Estimates, from a fitted model

Each compound, then its ML-estimated energy gap [eV]
Ca3GeS5, 3.06
Ge2In2S4Se, 1.77
Co0.98Pd0.02Br2, 3.59
CaZrO1.14S1.86, 2.77
Au1.96B0.04O3, 1.75
CeOSbS2, 0.97
CrTaS4, 0.76
SbSeCl, 1.96
Pb0.82Sn0.18S (Pnma), 1.13
RbCe2AgSe4, 1.63
TcTa3Sm3O14, 2.20
La2.85Y0.15OsO7, 1.28
SrSnGe3O9, 4.64
Te0.7O0.3, 1.11
MgH2O1.2S0.8, 5.33
Sr0.9Eu0.1C2, 2.43